{"formula": "Ba7SrCaSn21Te30", "sg": "Pm", "xc": "ML-r2SCAN+rVV10", "hole density of states mass [m_e]": 0.70}